Learned estimates of DFT results for materials that may not exist

ML-r2SCAN meta-GGA run on HfZr3Mo8 in R3m finished: states at Fermi level with spin-orbit coupling = 0.512 per eV per atom